Compound; Space group; Method; Estimated band-gap energy [eV]
Na₃NpO₄; Fmmm; ML-r2SCAN; 1.2